Estimates for ideal, clean interfaces

Compound; Theory; Remark; Work of separation [J/m²]
Pm3̄m ThRh₃(100) on Pm3̄m ScRh₃(111); estimated r2SCAN+rVV10; -; 4.24
I4/m Hf₅Te₄(110) on P3̄m1 TiS₂(0001); estimated r2SCAN+rVV10; this method failed a lab check: work of separation; 1.1
Pt(001) on ReB₂(101̄0); estimated r2SCAN+rVV10; this method has passed no lab check, and failed one on pairs that react; 5.26
Cmcm TaB(010) on Pnnm CuSe₂(001); estimated r2SCAN+rVV10; -; 3.77